At the ML-DFT-HSE06 level, the (103) Ba1 O5 Y2 Zn1 surface (Pnma, No. 62) (from the bulk band edges) shows an ionization potential of 5.4 eV. At the ML-DFT-r2SCAN level, Mo3Ru on amorphous HfSiO4 (remark: a learned potential made the glass; this method failed a lab check) shows an effective work function of 4.2 eV. According to ML-DFT-r2SCAN, the YB₁₂–InAlP₂(110) interface has an interface energy of 1.6 J/m². According to ML-r2SCAN+U, Cu1 O8 Sr5 (P6/mmm, No. 191) (for T = 300 K) has a monoisotopic lattice thermal conductivity of 2.8 W/m-K.